These calculated values have been blurred a little, so none is exact

theta-Al2O3 in C2/m, Ga on Al's site next to N on O's site by approximate HSE06 → binding energy in the neutral charge state 0.75 eV
monoclinic HfO2, Ca on Hf's site next to W on Hf's site by approximate HSE06 → stabilization energy of the pair in Ca_Hf(-2) + W_Hf(+1) → Ca_Hf–W_Hf(-1) 0.95 eV
TiO2 in P42/mnm, Ni migration by the interstitial mechanism, rutile, charge +2, unpaired electrons: 2 by approximate r2SCAN (remark: By the program's test, r2SCAN's top is a crossing of two electronic states, and not a smooth saddle) → migration barrier (along [0 0 1]) 1.14 eV
fluorite CaF2, O on F's site by approximate HSE06 → ε(0/-1) − E_V 4.43 eV
bixbyite Y2O3, O monovacancy in the first coordination shell of one F atom in place of a host O atom by approximate HSE06 → defect-pair binding energy for F_O(+1) + v_O(+2) → F_O–v_O(+3) -0.38 eV
2H-WS2 in P63/mmc, nearest-neighbour pair of Nb substituting for W and one N atom in place of a host S atom by approximate HSE06 → Fermi-level-dependent binding energy at the conduction band's bottom -0.36 eV
InP, interstitial Mg atoms carrying total charge +2, zinc-blende by approximate r2SCAN → migration barrier (in all three dimensions) 0.98 eV
4H-SiC, Al_Si-C_i complex by approximate HSE06 → binding energy for Al_Si(-1) + C_i(-1) → Al_Si–C_i(-2) -0.23 eV
baddeleyite (ZrO2), interstitial F next to interstitial H by approximate HSE06 (remark: F_i–H_i can rearrange into a lower defect; the host may rearrange around F_i(0); F_i can rearrange into a lower defect) → binding energy of the neutral pair 4.36 eV
w-AlN, Hf_Al-N_i pair by approximate HSE06 → binding energy (positive if they attract) (Hf_Al(+1) + N_i(-3) → Hf_Al–N_i(-2)) 3.43 eV
zincite (ZnO), interstitial Li atom in the first coordination shell of the Na_Zn substitutional defect by approximate HSE06 (remark: a level of Na_Zn may be missing) → binding energy of the neutral pair 3.05 eV
HfSiO4 in I41/amd, La_Hf substitutional defect and a vacant O site side by side by approximate HSE06 → energy gain upon La_Hf(-1) + v_O(0) → La_Hf–v_O(-1) 0.73 eV
cubic BN, interstitially diffusing Mn, q = 0, unpaired electrons: 1 by approximate HSE06 (remark: If the spin changes on the way, to 3 unpaired electrons, the barrier in r2SCAN could be as low as 1.60 eV; If the spin changes on the way, to 3 unpaired electrons, the barrier in HSE06 could be as low as 1.38 eV) → migration energy (in all three dimensions) 2.22 eV
SrTiO3, Ag atom at an interstitial site, q = +1, tetragonal by approximate r2SCAN → long-range migration barrier (in all three dimensions) 0.93 eV
NiSi in Pnma, Ru migration by the vacancy mechanism, orthorhombic, on Ni's site, paired with a vacancy of Ni by approximate r2SCAN → long-range migration barrier (along [1 0 0]) 2.43 eV
C in Fd-3m, Sn_C-Sn_C complex by approximate HSE06 (remark: Sn_C–Sn_C(+1) may not be converged) → complex binding energy for total charge +1 -2.22 eV
HfZrO4 in Pc, W_Hf-V_O pair, an ordered alloy by approximate HSE06 → transition level above valence band (0/-2) 4.43 eV
zinc-blende AlAs, nearest-neighbor pair of a H_i interstitial and a vacancy on the Al site by approximate HSE06 (remark: v_Al–H_i can rearrange into a lower defect; v_Al can rearrange into a lower defect) → binding energy of the +1 complex 1.71 eV
diamond-cubic Ge in Fd-3m, Bi_Ge-V_Ge pair by approximate HSE06 → energy gain upon Bi_Ge(+1) + v_Ge(-1) → Bi_Ge–v_Ge(0) 1.51 eV
monoclinic Ga2O3, beryllium at a gallium site paired with substitutional sulfur on the oxygen sublattice by approximate HSE06 → pair binding energy (Be_Ga(-1) + S_O(0) → Be_Ga–S_O(-1)) 0.36 eV
rhombohedral LaAlO3 in R-3c, Si_Al-V_Al pair by approximate HSE06 (remark: the host may rearrange around Si_Al–v_Al(+1)) → energy of the +1/-2 transition below the conduction band bottom 4.47 eV
alpha-quartz SiO2, first-neighbour pair formed by N at a site normally held by O and an extra H atom between lattice sites by approximate HSE06 → energy of the +1/0 transition below the conduction band bottom 6.28 eV
beta-Si3N4 in P63/m, complex of B replacing a Si atom and B on the Si site by approximate HSE06 → binding energy (positive if they attract) (B_Si(-1) + B_Si(-1) → B_Si–B_Si(-2)) -1 eV
crystalline InGaZnO4, with Ga and Zn ordered in rows, O_i-O_i pair by approximate HSE06 (remark: O_i–O_i(-4) may not be converged; at or just beyond a band edge in HSE06) → E(-2/-4) − E_VBM 2.79 eV
MgO in Fm-3m, Cd(Mg) diffusing via V(Mg) with charge -2, rock-salt by approximate r2SCAN → migration barrier (in all three dimensions) 2.35 eV
wurtzite GaN, Ge_Ga substitution paired with Sc substituting for Ga by approximate HSE06 → binding energy with pair and constituents neutral -0.25 eV
zinc-blende GaAs in F-43m, Mg_Ga-N_As pair by approximate HSE06 → energy lowering upon pairing, Mg_Ga(-1) + N_As(0) → Mg_Ga–N_As(-1) 1.36 eV
CdTe in F-43m, substitutional Si on the Cd sublattice diffusing with a Cd vacancy with charge 0, zinc-blende by approximate HSE06 → rate-limiting migration barrier (in all three dimensions) 2.1 eV
diamond cubic Si in Fd-3m, nearest-neighbour configuration of S substituting for Si and the V_Si defect by approximate HSE06 → neutral binding energy 2.67 eV
rutile SnO2, Mg at a Sn site by approximate HSE06 → -1/-2 level, VBM-referenced 1.38 eV
bixbyite Sc2O3, N atom occupying an O site next to a missing Sc atom by approximate HSE06 → pair binding energy at total charge +1 5.09 eV
Al in Fm-3m, vacancy-assisted Ta on Al sites (with V_Al), fcc by approximate r2SCAN → migration enthalpy (in all three dimensions) 2.6 eV